ML estimates for real and hypothetical materials (not first-principles results):

We ran ML-DFT (r2SCAN) on a neutral Ni vacancy in ZrW3Ni6 (P63/mcm) (Ni-rich) and found that its formation energy is 1.96 eV.